Estimated by a model fitted to DFT

cubic La(111) on a tetragonal In(110) substrate by ML-predicted r2SCAN+rVV10 -> work of separation 2.02 J/m²
hexagonal Zr(10-11) on a hexagonal Ti(10-10) substrate by ML-predicted r2SCAN+rVV10 -> work of separation 3.92 J/m²
orthorhombic SrNbO3(010) on a tetragonal ZnAl2Se4(100) substrate by ML-predicted r2SCAN+rVV10 (remark: this method failed a lab check: work of separation) -> work of separation 0.97 J/m²
cubic TaN(100) on a monoclinic XeF3(11-1) substrate by ML-predicted r2SCAN+rVV10 (remark: this method failed a lab check: work of separation) -> work of separation 4.93 J/m²
cubic Ca(111) on a cubic SrMg(111) substrate by ML-predicted r2SCAN+rVV10 -> work of separation 1.04 J/m²
cubic Al(111) on an orthorhombic SiSe2(100) substrate by ML-predicted r2SCAN+rVV10 (remark: this method failed a lab check: work of separation) -> work of separation 0.22 J/m²
cubic LaPb3(100) on an orthorhombic Mo2C(111) substrate by ML-predicted r2SCAN+rVV10 -> work of separation 2.45 J/m²
tetragonal NbRu(101) on a hexagonal TaSi2(10-11) substrate by ML-predicted r2SCAN+rVV10 -> work of separation 4.3 J/m²
P63/mmc BaAgP(10-10) on F-43m SiC(110) by ML-predicted r2SCAN+rVV10 -> work of separation 1.32 J/m²
ZrO2-terminated BaZrO3(001) (cubic perovskite structure)–Nb(110) interface by ML-predicted r2SCAN+rVV10 (remark: this method failed a lab check: a work of adhesion's change between two substrates) -> work of separation 1.75 J/m²
Fm-3m Cu(110) on P-6m2 TaN(11-20) by ML-predicted r2SCAN+rVV10 -> work of separation 3.12 J/m²
R-3m CuAlO2(01-12) on Pnma SrHfO3(101) by ML-predicted r2SCAN+rVV10 -> work of separation 1.83 J/m²
rhombohedral MoS2(0001) on a rhombohedral KLaO2(0001) substrate by ML-predicted r2SCAN+rVV10 -> work of separation 0.27 J/m²
orthorhombic OsSb2(010) on a trigonal CaI2(0001) substrate by ML-predicted r2SCAN+rVV10 -> work of separation 0.2 J/m²
hexagonal Zr(10-11) on a rhombohedral Ba3As2O8(0001) substrate by ML-predicted r2SCAN+rVV10 (remark: this method failed a lab check: work of separation) -> work of separation 0.78 J/m²
cubic Ta(110) on a cubic TaC(100) substrate by ML-predicted r2SCAN+rVV10 -> work of separation 4.22 J/m²